tetragonal MgAgSrAl$_2$ (I4mm, No. 107) | ML-DFT (r2SCAN) | reflectance (450 nm): 59.5 %
hexagonal NbWSi (P$\bar{6}$2m, No. 189) | ML-DFT (r2SCAN) | reflectance (450 nm): 55.2 %